# Learned estimates of DFT results (not calculations)

| Crystal | Theory | Remark | Threshold shift [V] |
|---|---|---|---|
| amorphous SiO2/HfO2 with an oxide layer of 50% C and 50% Lu, at 10.9×10¹⁴ cations/cm² | ML-r2SCAN | a learned potential made the glass; this method failed a lab check; the HfO2 is largely crystalline | -0.326 |
| amorphous SiO2/HfO2 with an oxide layer of 75% Ra and 25% Sc | ML-r2SCAN | a learned potential made the glass; this method failed a lab check; the HfO2 is largely crystalline | -0.915 |
| (Lu,Be)O_x-inserted amorphous SiO2/HfO2 (inserted cations: 75% Lu, 25% Be) | ML-r2SCAN | a learned potential made the glass; this method failed a lab check; the HfO2 is largely crystalline | -0.202 |
| (Gd,Sc)O_x-inserted amorphous SiO2/HfO2 (inserted cations: 50% Gd, 50% Sc) | ML-r2SCAN | a learned potential made the glass; this method failed a lab check; the HfO2 is largely crystalline | -0.297 |
| amorphous SiO2/HfO2 with an oxide layer of U, at 10.9×10¹⁴ cations/cm² | ML-r2SCAN | a learned potential made the glass; this method failed a lab check; the HfO2 is largely crystalline | -0.257 |
| a-SiO2/a-HfO2 (In oxide layer, 10.9×10¹⁴ cations cm⁻²) | ML-r2SCAN | a learned potential made the glass; this method failed a lab check; the HfO2 is largely crystalline | -0.168 |
| (Ra,Ca)O_x-inserted amorphous SiO2/HfO2 (inserted cations: 75% Ra, 25% Ca) | ML-r2SCAN | a learned potential made the glass; this method failed a lab check; the HfO2 is largely crystalline | -1.119 |
| (Lu,Sc)O_x-inserted amorphous SiO2/HfO2 (inserted cations: 50% Lu, 50% Sc) | ML-r2SCAN | a learned potential made the glass; this method failed a lab check; the HfO2 is largely crystalline | -0.188 |